Estimates, from a fitted model

For each compound: ML-estimated average volume per atom [Å³]; ML-estimated Debye temperature Θ_D [kelvin]; ML-estimated energy of formation [eV/atom]; ML-estimated bulk modulus [GPa]
SrTl2F8 = 13.56 240 -2.51 69
Sr3Tl2B6Br24Cl2 = 31.3 120 -1.17 12.4
La3SeS3 = 24.7 260 -2.45 80
CuH9C4OCl = 9.55 290 -0.24 14.9
CsBa2Mn3O6 = 16.95 290 -2.36 69
LaCu3Ru3.8Nb0.2O12 = 10.49 480 -1.44 227
Ag3As0.21Sb0.79S3 = 21.8 130 -0.19 28.3
Ba3RuPt2O9 = 14.08 290 -1.89 106
TeP2H16N2S13 = 15.71 220 -0.27 12.0
SrAsCdP2O9 = 12.93 410 -2.39 71
Rb6Ni2Ge9Pd2S26 = 25.1 220 -0.75 23.8
C2/c O5H6N4BrCl = 11.85 240 -0.16 13.4
Na2EuGaGe4O12 = 13.21 410 -2.27 90
AgAsH8C2O2I6 = 21.0 130 -0.39 10.3
TmGe2Ir = 18.25 240 -0.81 137
As7Cs2Li = 31.8 160 -0.43 14.7